Surrogate-model predictions

| Compound | Theory | Work of separation [J/m²] |
|---|---|---|
| P21/c As2S3(010)/P-3m1 BaMg2P2(0001) | ML-estimated r2SCAN+rVV10 | 0.5 |